Estimates, from a fitted model

ML-estimated ε_∞:
Pb0.38Sn0.62Se (Fm-3m), 30
Sm3Fe5Se12, 10
K2Fe2Ge3I6Cl8, 4.1
Ir0.94Ti0.06F4, 3.6
TcCS5, 6.5
Sr2Ca(ClO)2 (I4/mmm), 3.2
Eu2ScTlSe4, 7.4
In7ErO12, 4.0